{"formula": "Sc4 Se3 Te3", "sg": "#8", "xc": "ML-r2SCAN+rVV10", "elastic tensor component C13 [GPa]": 25}